Surrogate-model predictions

Q: What does ML-estimated r²SCAN+rVV10 give for the tetragonal ZnGeP₂ (100)/pyrochlore La₂Sn₂O₇ (100) interface?
A: The work of separation is 2.85 J/m2.

Task: estimate the ML-estimated r²SCAN+rVV10 result for TiAl(101) on TaN-ended TaN(0001) (ε-TaN structure) (remark: this method has passed no lab check, and failed one on pairs that react).
Answer: work of separation 3.44 J/m2

Task: estimate the ML-estimated r²SCAN+rVV10 result for the hexagonal CdSe (112̄0)/rhombohedral BaTiF₆ (101̄0) interface.
Answer: work of separation 0.32 J/m2

Q: What does ML-estimated r²SCAN+rVV10 give for the L21 Co₂MnSn (100)/cubic Na₂Se (111) interface (remark: this method failed a lab check: work of separation)?
A: The work of separation is 0.87 J/m2.

Q: What does ML-estimated r²SCAN+rVV10 give for the cubic Li₂S (110)/tetragonal Ga₂AsP (100) [zincblende (110)] interface?
A: The work of separation is 1.3 J/m2.

Task: estimate the ML-estimated r²SCAN+rVV10 result for the L12 VIr₃ (111)/tetragonal MgH₂ (101) interface (remark: this method failed a lab check: work of separation).
Answer: work of separation 2.57 J/m2

Task: estimate the ML-estimated r²SCAN+rVV10 result for the TiSi₂ (021) [Cmcm]/cubic CaO (100) interface (remark: this method failed a lab check: work of separation).
Answer: work of separation 1 J/m2

Task: estimate the ML-estimated r²SCAN+rVV10 result for the cubic Nb₃Al₂C (100)/tetragonal AgYTe₂ (100) interface (remark: this method failed a lab check: work of separation).
Answer: work of separation 1.76 J/m2

Task: estimate the ML-estimated r²SCAN+rVV10 result for the tetragonal LaCuOSe (100)/monoclinic BaBiO₃ (111) interface.
Answer: work of separation 1.31 J/m2

Q: What does ML-estimated r²SCAN+rVV10 give for the cubic Fe (110)/rhombohedral NiS (022̄1) interface?
A: The work of separation is 2.88 J/m2.

Task: estimate the ML-estimated r²SCAN+rVV10 result for the β-Ta₂N (112̄1̄)/L10 NbIr (101) interface.
Answer: work of separation 4.61 J/m2

Q: What does ML-estimated r²SCAN+rVV10 give for the cubic FeRh (100)/rhombohedral SmSI (0001) interface (remark: this method failed a lab check: work of separation)?
A: The work of separation is 0.69 J/m2.

Task: estimate the ML-estimated r²SCAN+rVV10 result for the β-Ta₂N (101̄0)/cubic TiRu (110) interface.
Answer: work of separation 4.27 J/m2

Q: What does ML-estimated r²SCAN+rVV10 give for AgMg(110) on Mo-ended Mo2B(001) (CuAl2 structure) (remark: this method has passed no lab check, and failed one on pairs that react)?
A: The work of separation is 3 J/m2.

Q: What does ML-estimated r²SCAN+rVV10 give for R-3m NaTmS2(10-14) on Pnma Ca2Sn(001)?
A: The work of separation is 1.01 J/m2.

Task: estimate the ML-estimated r²SCAN+rVV10 result for R-3m Bi4Se3(0001) on Cmcm BaPdS2(110) (remark: this method failed a lab check: work of separation).
Answer: work of separation 0.37 J/m2

Q: What does ML-estimated r²SCAN+rVV10 give for P4/mbm Mo3B2(110) on I4/mmm Ba2ZnN2(001) (remark: this method failed a lab check: work of separation)?
A: The work of separation is 1.85 J/m2.

Task: estimate the ML-estimated r²SCAN+rVV10 result for the interface between Pd (111) and Ga-ended 211 MAX-type Ti₂GaC (0001) (remark: this method has passed no lab check, and failed one on pairs that react).
Answer: work of separation 4.27 J/m2

Task: estimate the ML-estimated r²SCAN+rVV10 result for the bcc Li (100)/orthorhombic Li₂PdO₂ (011) interface (remark: this method failed a lab check: work of separation).
Answer: work of separation 1.13 J/m2

Task: estimate the ML-estimated r²SCAN+rVV10 result for RuAl(110) on VN(110) (rock salt structure) (remark: this method has passed no lab check, and failed one on pairs that react).
Answer: work of separation 3.69 J/m2

Q: What does ML-estimated r²SCAN+rVV10 give for Fm-3m Ag(111) on P6/mmm VB2(10-12)?
A: The work of separation is 2.44 J/m2.

Q: What does ML-estimated r²SCAN+rVV10 give for P-6m2 NbN(10-10) on Fm-3m Li2S(110) (remark: this method failed a lab check: work of separation)?
A: The work of separation is 0.71 J/m2.

Q: What does ML-estimated r²SCAN+rVV10 give for P213 PdGa(100) on Pnma BaH2(001) (remark: this method failed a lab check: work of separation)?
A: The work of separation is 1.1 J/m2.

Q: What does ML-estimated r²SCAN+rVV10 give for the rhombohedral BaSnF₆ (101̄0)/scheelite-type CaZnF₄ (001) interface?
A: The work of separation is 0.8 J/m2.

Task: estimate the ML-estimated r²SCAN+rVV10 result for the tetragonal HfO₂ (100)/ferroelectric orthorhombic ZrO₂ (110) interface.
Answer: work of separation 3.89 J/m2

Task: estimate the ML-estimated r²SCAN+rVV10 result for the trigonal Ti₂O (011̄1)/cubic Ir (111) interface.
Answer: work of separation 5.38 J/m2

Q: What does ML-estimated r²SCAN+rVV10 give for the orthorhombic CrB (021)/cubic LaMg₂ (110) interface?
A: The work of separation is 3.92 J/m2.

Task: estimate the ML-estimated r²SCAN+rVV10 result for the L12 VIr₃ (100)/kesterite Cu₂ZnGeTe₄ (001) interface (remark: this method failed a lab check: work of separation).
Answer: work of separation 3.48 J/m2

Q: What does ML-estimated r²SCAN+rVV10 give for the orthorhombic ScSi (010)/cubic GaAs (110) interface (remark: this method failed a lab check: work of separation)?
A: The work of separation is 1.45 J/m2.

Task: estimate the ML-estimated r²SCAN+rVV10 result for the TiSi₂ (021) [Cmcm]/face-centered cubic Ag (110) interface.
Answer: work of separation 1.97 J/m2

Q: What does ML-estimated r²SCAN+rVV10 give for Au(111) on Nb2O5(100) (B-type pentoxide structure) (remark: this method failed a lab check: a work of adhesion's change between two substrates)?
A: The work of separation is 0.62 J/m2.

Task: estimate the ML-estimated r²SCAN+rVV10 result for the WC-type MoP (101̄0)/orthorhombic InOF (011) interface (remark: this method failed a lab check: work of separation).
Answer: work of separation 0.92 J/m2